1. Al2Mg2O3S2 in P-3m1, No. 164: ML-HSE06 electronic permittivity 3.54
2. TiPrSbO6 in P-31c, No. 163: ML-HSE06 electronic permittivity 3.97
3. Ti2Sc2O5Se2 in I4/mmm, No. 139: ML-r²SCAN electronic permittivity 7.33
4. zinc gallium sulfide (ZnGa2S4) in I-4, No. 82: ML-r²SCAN electronic permittivity by r2SCAN 5.42
5. Lu2Ta2CdPt2O13 in P42nm: ML-HSE06 electronic permittivity 5.19
6. RaCsPS4 in Pnma, No. 62: ML-r2SCAN and r2SCAN+rVV10 electronic permittivity 3.95
7. cadmium indium selenide (CdIn2Se4) in I-4, No. 82: ML-r2SCAN and r2SCAN+rVV10 electronic permittivity 6.69
8. anhydrous calcium sulfate (CaSO4) in Cmcm, No. 63: ML-HSE06 electronic permittivity 2.46
9. Bi4Cd2Ca4S3O11 in C2/m, No. 12: ML-r²SCAN electronic permittivity by r2SCAN 5.53
10. AuTaO2I4 in R32, No. 155: ML-r²SCAN electronic permittivity by r2SCAN 7.82
11. CsSbS2O8 in P-3, No. 147: ML-HSE06 electronic permittivity 2.69
12. Hg2AgF3 in C2/m, No. 12: ML-HSE06 electronic permittivity 4.11
13. Cs5KTi2O7 in Pc: ML-r²SCAN electronic permittivity by r2SCAN 3.03
14. Al2Ba2Te5 in P63/mmc, No. 194: ML-HSE06 electronic permittivity 6.14
15. La2HfO5 in Cmcm: ML-r²SCAN electronic permittivity by r2SCAN 3.77
16. MgCuNi2O4 in P-1: ML-PBEsol+U electronic permittivity 6.29